Surrogate-model predictions

Within ML-estimated r2SCAN+rVV10, the RuB₂(001) [Pmmn]/BaWO₄(001) [I4₁/a] interface (remark: this method failed a lab check: work of separation) is found to have a work of separation of 0.93 J/m².
the ZrSi(001) [Cmcm]/BaTiF₆(011̄2) [R3̄m] interface was studied in ML-estimated r2SCAN+rVV10 (remark: this method failed a lab check: work of separation), where its work of separation equals 0.99 J/m².
the InGaSb₂(001) [P4̄m2] [zincblende (100)]/Li₂AgSb(100) [F4̄3m] interface was studied in ML-estimated r2SCAN+rVV10, where its work of separation equals 1.23 J/m².
Within ML-estimated r2SCAN+rVV10, the ZnCO₃(101̄4) [R3̄c]/PbCl₂(001) [Pnma] interface is found to have a work of separation of 0.46 J/m².
Within ML-estimated r2SCAN+rVV10, I-4 Ni3P(101) on P63/mmc BN(0001) (remark: this method failed a lab check: work of separation) is found to have a work of separation of 0.59 J/m².
the NiPS₃(001) [C2/m]/AlInP₂(100) [P4̄m2] [zincblende (110)] interface was studied in ML-estimated r2SCAN+rVV10, where its work of separation equals 0.33 J/m².
the PbBr₂(001) [Pnma]/CdTe(111)A [F4̄3m] interface was studied in ML-estimated r2SCAN+rVV10, where its work of separation equals 0.34 J/m².
the Ca₂SiO₄(100) [Pnma]/Cu₂ZnGeS₄(001) [I4̄2m] interface was studied in ML-estimated r2SCAN+rVV10, where its work of separation equals 0.72 J/m².
the Pd(100) [Fm3̄m]/TaRu(101) [P4/mmm] interface was studied in ML-estimated r2SCAN+rVV10, where its work of separation equals 4.94 J/m².
Bi(0001) bonded to scheelite-type HfGeO₄(001) was studied in ML-estimated r2SCAN+rVV10 (remark: this method failed a lab check: a work of adhesion's change between two substrates), where its work of separation equals 0.28 J/m².
Within ML-estimated r2SCAN+rVV10, the TaN(101̄0) [P6̄m2]/BaTe₂(101) [I4/mcm] interface (remark: this method failed a lab check: work of separation) is found to have a work of separation of 0.67 J/m².
Within ML-estimated r2SCAN+rVV10, the NbN(101̄0) [P6̄m2]/NbSe₂(0001) [P6₃/mmc] interface is found to have a work of separation of 0.64 J/m².
Within ML-estimated r2SCAN+rVV10, the Ag(111) [Fm3̄m]/SrO₂(001) [I4/mmm] interface (remark: this method failed a lab check: work of separation) is found to have a work of separation of 0.78 J/m².
Within ML-estimated r2SCAN+rVV10, the HoHg(100) [Pm3̄m]/AlAs(110) [F4̄3m] interface (remark: this method failed a lab check: work of separation) is found to have a work of separation of 2.14 J/m².
Im-3m Li(100) on Fd-3m LaMg2(110) was studied in ML-estimated r2SCAN+rVV10, where its work of separation equals 1.28 J/m².
Within ML-estimated r2SCAN+rVV10, the YSi₂(112̄0) [P6/mmm]/Rb₂PtCl₆(111) [Fm3̄m] interface (remark: this method failed a lab check: work of separation) is found to have a work of separation of 0.58 J/m².
Within ML-estimated r2SCAN+rVV10, the LiI(111) [Fm3̄m]/Cs₂SnCl₆(111) [Fm3̄m] interface is found to have a work of separation of 0.31 J/m².
the Sn(100) [I4₁/amd]/HgPo(110) [Fm3̄m] interface was studied in ML-estimated r2SCAN+rVV10, where its work of separation equals 0.96 J/m².
F-43m NiMnSb(100) on F-43m AlP(110) was studied in ML-estimated r2SCAN+rVV10 (remark: this method failed a lab check: work of separation), where its work of separation equals 1.75 J/m².
the NiB(010) [Cmcm]/BaMoO₃(111) [Pm3̄m] interface was studied in ML-estimated r2SCAN+rVV10, where its work of separation equals 2.81 J/m².
Fm-3m Co2MnGa(110) on I4/mmm MoSi2(001) was studied in ML-estimated r2SCAN+rVV10, where its work of separation equals 3.79 J/m².
the Ti(0001) [P6₃/mmc]/NiS(112̄0) [R3m] interface was studied in ML-estimated r2SCAN+rVV10, where its work of separation equals 4.22 J/m².
Fm-3m NbN(100) on Fm-3m Na2O(110) was studied in ML-estimated r2SCAN+rVV10 (remark: this method failed a lab check: work of separation), where its work of separation equals 1.21 J/m².
F-43m InAs(100) on F-43m CdS(110) was studied in ML-estimated r2SCAN+rVV10, where its work of separation equals 0.73 J/m².
I4/mcm Ta2B(001) on F-43m CdS(100) was studied in ML-estimated r2SCAN+rVV10 (remark: this method failed a lab check: work of separation), where its work of separation equals 3.11 J/m².
Within ML-estimated r2SCAN+rVV10, the TiAl₃(101) [I4/mmm]/Pt₂Ge(112̄1) [P6̄2m] interface is found to have a work of separation of 3.98 J/m².
the AuBr(001) [P4₂/ncm]/BaTiO₃(100) [P4mm] interface was studied in ML-estimated r2SCAN+rVV10, where its work of separation equals 0.49 J/m².
Within ML-estimated r2SCAN+rVV10, the BaAg₂(112) [Imma]/HoMg(110) [Pm3̄m] interface is found to have a work of separation of 1.6 J/m².
Cmmm Ta5B6(010) on Pa-3 PdSb2(100) was studied in ML-estimated r2SCAN+rVV10, where its work of separation equals 2.55 J/m².
Within ML-estimated r2SCAN+rVV10, the Ca₂AsI(101̄4) [R3̄m]/C(110) [Fd3̄m] interface is found to have a work of separation of 1.32 J/m².
the Co(110) [Fm3̄m]/NbAs(103) [I4₁md] interface was studied in ML-estimated r2SCAN+rVV10, where its work of separation equals 3.1 J/m².
the ZrW₂(110) [Fd3̄m]/ScGe₂(010) [Cmcm] interface was studied in ML-estimated r2SCAN+rVV10, where its work of separation equals 4.23 J/m².